Estimated by a model fitted to DFT

We ran estimated r2SCAN+rVV10 on Immm K2PtS2(001) on R-3m B(01-12) and found that its interface separation energy is 0.35 J m⁻².